Approximate values: calculated results with some random noise added.

For In at film void site 3 (neighbors Ti ×4, Ge ×3, Si ×3) in a-Ti0.50(Si,Ge)0.50/Si0.5Ge0.5 contact stack sample #17, we find the approximate r²SCAN (VASP, relaxed) segregation energy from the bulk to be -1.63 eV.
We report the approximate r²SCAN segregation energy (from the interior of GaAs) for F_i at the Al0.5Ga0.5As/GaAs(001) heterointerface (1.56×10¹⁴/cm²) as -0.84 eV.
This section concerns Se for Si in the film (site 37, with 6 Ti and 1 Si as neighbours) at a contact of amorphous Ti0.50(Si,Ge)0.50 on Si0.5Ge0.5, wide sample 9, whose shift of the electron barrier in approximate r²SCAN (VASP, relaxed) is 0.0 eV.
For reference, the approximate r²SCAN+rVV10 unrelaxed work of separation for monolayer GeS on NiSi2(111) (remark: the sheet didn't stay whole) is about 1.12 J/m².
System: a HfS2/SbI3 van der Waals heterostructure; functional: approximate r²SCAN+rVV10 with HSE06 band edges; electron barrier from the lower sheet into the upper: about -0.29 eV.
Within the approximate r²SCAN approximation, the upper bound on the migration barrier (in all three dimensions) for Co migration by the interstitial mechanism in AlN (P63mc, wurtzite, charge +1, unpaired electrons: 2) takes the value 2.85 eV.
For the segregation energy per defect for the Ir Σ27(115) GB with interstitial B at site 1 and with S and Si substituting for Ir at the expanded and compressed sites respectively, the approximate LDA (VASP, on a learned potential's structure, mesh ang: 32) value is -1.93 eV.
Approximate r²SCAN predicts the migration barrier (within the (1 0 0) plane) for Br_i diffusion in hafnium dioxide (No. 14, monoclinic, 1+ charge state) to be about 1.87 eV.
Evaluating the transition level above valence band (+1/0) for a Ge substitutional next to a P substitutional in cubic diamond (carbon) with approximate HSE gives 4.57 eV.
Modelling P on Te's site next to a vacancy of Cd in zinc-blende CdTe (F-43m) (remark: the host may rearrange around P_Te–v_Cd(+1); the host may rearrange around P_Te–v_Cd(-1); P_Te–v_Cd can rearrange into a lower defect) with approximate r²SCAN, one finds that the transition level above valence band (+1/-1) is 0.61 eV.
The value we adopt for the approximate r²SCAN upper bound on the migration barrier (in all three dimensions) of In_i diffusion in yttrium oxide fluoride (No. 166, rhombohedral, 3+ charge state) (remark: r2SCAN's barrier changed by +0.36 eV from the smaller supercell to the larger, so it may not be converged in the cell's size; In r2SCAN the search met a form with two or more host atoms on other elements' sites, 3.2 eV under the path's top; The lowest form's or the saddle's largest moves, in the smaller cell and then in HSE06, add up to over 0.8 Å, so HSE06's value is less sure) is about 4.4 eV.
With the approximate r²SCAN functional, the migration barrier (within the (0 0 1) plane) for Ta-vacancy-assisted migration of Ta-site Re in tantalum(III) nitride (No. 187, WC-type) works out to 3.9 eV.
With the approximate r²SCAN+rVV10 with HSE06 band edges functional, the conduction offset (film less substrate) for an orthorhombic InOF(011)/cubic CdTe(110) stack works out to about -0.8 eV.
If you need the segregation energy from the bulk for In at film void site 3 (neighbors Ti ×4, Ge ×3, Si ×3) in a-Ti0.50(Si,Ge)0.50/Si0.5Ge0.5 contact stack sample #17, approximate HSE06 + spin-orbit coupling gives about -2.0 eV.
We consider a N substitutional on O next to a Ti substitutional on Zr in baddeleyite (zirconium oxide) (remark: N_O–Ti_Zr(+5) may not be converged), for which the approximate r²SCAN metastable transition level above valence band (+6/+5) is -1.19 eV.
